# Properties predicted by machine learning for known or invented materials (not first-principles results)

Calculations on FeSe2 (010) on top of Bi2Al4O9 (100) with ML-r2SCAN+rVV10 (remark: this method failed a lab check) yield a work per unit area to separate the interface into two free surfaces of 0.25 J/m².
With ML-DFT-r2SCAN, we obtain for a-TeSOH (atomic ratio Te:S:O:H = 55:20:14:11, 2.493 g/cm3) (remark: a learned potential made the glass) an εs of 25.4.
With ML-r2SCAN with HSE06 band edges, we obtain for the BeCo/ZnO (000-1) interface (remark: this method failed a lab check) an n-type Schottky barrier of 0.02 eV.
With ML-r2SCAN+rVV10 with HSE06 band edges, we obtain for NbRh3 (110)/AgTaF6 (001) (remark: this method failed a lab check) an n-type Schottky barrier of 1.43 eV.
Calculations on the In0.5Al0.0625Ga0.4375As/In0.25Ga0.75As0.25Sb0.75 heterojunction grown on InP(001) with ML-HSE06 with spin–orbit coupling (remark: this method failed a lab check) yield a barrier height for holes going from In0.5Al0.0625Ga0.4375As to In0.25Ga0.75As0.25Sb0.75 of -0.76 eV.
With ML-r2SCAN+rVV10, we obtain for a neutral Al vacancy in Cu2InAl (P21/m) (Al-rich) an energy of formation of 1.14 eV.
With ML-evGW0, we obtain for rhombohedral CaZrO3 (R-3) a predicted VBM–CBM gap of 7.48 eV.
Calculations on tetragonal Na2YAcF8 (I-4m2) with ML-DFT-r2SCAN (remark: without LO-TO splitting) yield a maximum zone-center phonon frequency (no LO-TO splitting) of 440 cm-1.
With ML-r2SCAN+rVV10 with HSE06 band edges, we obtain for WSe2 monolayer/CoSi2 (110) (remark: this method failed a lab check) an n-type Schottky barrier of 0.86 eV.
Calculations on a monoclinic Cu2CdO4(1 1 1) slab (P2/c) with ML-r2SCAN+U yield an E_surf of 0.88 J/m².
With ML-r2SCAN+rVV10, we obtain for C4H8BrCoOS (P21/c) an effective mass of electrons of 21.6 m0.
Calculations on cubic CaNb8Au4S3 (Fm-3m) with ML-DFT-r2SCAN yield a bulk modulus K of 142 GPa.